Estimates for ideal, clean interfaces

* Pm-3m PrHg(111) on Fm-3m NdSb(100): ML-estimated r²SCAN+rVV10 work of interfacial separation 1.44 J/m2
* CuPd(110) on Mo2N(101) (anti-anatase structure): ML-estimated r²SCAN+rVV10 (remark: this method has passed no lab check, and failed one on pairs that react) work of separation (WoS) 3.24 J/m2
* Hf(0001) on a MnAs(10-10) substrate: ML-estimated r²SCAN+rVV10 work of interfacial separation 3.02 J/m2
* ZrSiS(001) on a BaSnF6(10-10) substrate: ML-estimated r²SCAN+rVV10 (remark: this method failed a lab check: work of separation) work of interfacial separation 0.64 J/m2
* SrVO3(110) (cubic perovskite type) with a Sb(0001) overlayer: ML-estimated r²SCAN+rVV10 (remark: this method has passed no lab check, and failed one on pairs that react) work of separation (WoS) 0.37 J/m2
* Ni(100) on a FeSi(100) substrate: ML-estimated r²SCAN+rVV10 (remark: this method failed a lab check: work of separation) work of interfacial separation 4.26 J/m2
* NbRu(110) on a NbFeSb(100) substrate: ML-estimated r²SCAN+rVV10 (remark: this method failed a lab check: work of separation) work of interfacial separation 3.8 J/m2
* P63/mcm Y5Si3(10-10) on Cmcm CrB(111): ML-estimated r²SCAN+rVV10 work of interfacial separation 3.45 J/m2
* LaRh(010) on a FeP2(101) substrate: ML-estimated r²SCAN+rVV10 (remark: this method failed a lab check: work of separation) work of interfacial separation 2.9 J/m2
* SrSnO3(001) (orthorhombic perovskite type) with a Ni(111) overlayer: ML-estimated r²SCAN+rVV10 (remark: this method failed a lab check: a work of adhesion's change between two substrates) work of separation (WoS) 1.95 J/m2
* SiO2(111) (α-cristobalite structure) with a Pb(111) overlayer: ML-estimated r²SCAN+rVV10 (remark: this method failed a lab check: a work of adhesion's change between two substrates) work of separation (WoS) 0.4 J/m2
* IrO2(100) on a SnO2(110) substrate: ML-estimated r²SCAN+rVV10 (remark: this method failed a lab check: work of separation) work of interfacial separation 1.81 J/m2
* PrHg(100) on a TaB2(10-11) substrate: ML-estimated r²SCAN+rVV10 work of interfacial separation 2.69 J/m2
* Fe(110) on a CaAgAs(0001) substrate: ML-estimated r²SCAN+rVV10 (remark: this method failed a lab check: work of separation) work of interfacial separation 1.24 J/m2
* IrO2(100) (rutile type) with an Al(001) overlayer: ML-estimated r²SCAN+rVV10 (remark: this method has passed no lab check, and failed one on pairs that react) work of separation (WoS) 4.82 J/m2
* I4/mcm V5Si3(100) on Pnma Ca2Ge(100): ML-estimated r²SCAN+rVV10 (remark: this method failed a lab check: work of separation) work of interfacial separation 2.12 J/m2
* TaIr3(100) on a PdAs2(100) substrate: ML-estimated r²SCAN+rVV10 work of interfacial separation 3.33 J/m2
* PdGe(101) on a cubic CuI(110) substrate: ML-estimated r²SCAN+rVV10 (remark: this method failed a lab check: work of separation) work of interfacial separation 0.92 J/m2
* MoC(10-10) on a ZnSe(110) substrate: ML-estimated r²SCAN+rVV10 (remark: this method failed a lab check: work of separation) work of interfacial separation 0.96 J/m2
* Pt2Si(101) on a MgAu(111) substrate: ML-estimated r²SCAN+rVV10 work of interfacial separation 2.3 J/m2
* Ag(001) on HfO2(−111) (baddeleyite structure): ML-estimated r²SCAN+rVV10 (remark: this method failed a lab check: a work of adhesion's change between two substrates) work of separation (WoS) 0.82 J/m2
* Ccce AuSn4(001) on Ibam SiSe2(100): ML-estimated r²SCAN+rVV10 (remark: this method failed a lab check: work of separation) work of interfacial separation 0.24 J/m2
* Pm-3m ZrRh3(110) on P21/c Ca3WO6(10-1): ML-estimated r²SCAN+rVV10 (remark: this method failed a lab check: work of separation) work of interfacial separation 2.1 J/m2
* DyH2(110) on a 4H SiC(10-10) substrate: ML-estimated r²SCAN+rVV10 (remark: this method failed a lab check: work of separation) work of interfacial separation 2.32 J/m2